Properties predicted by machine learning for possibly hypothetical materials:

ML-DFT (r2SCAN) predicts that hexagonal Al3Rh (P6_3/mmc) has a free-carrier plasma frequency of 4.0 eV. ML-DFT (r2SCAN) gives monoclinic Au6Pd2V (C2/m) an incompressibility of 157 GPa. ML-r2SCAN+rVV10 with HSE06 band edges gives Rh (001)/PbF2 (111) an electron injection barrier of 2.8 eV. ML-DFT (r2SCAN) predicts that monoclinic Pd2Al3Sn2 (C2/m) has a shear modulus of elasticity of 33 GPa.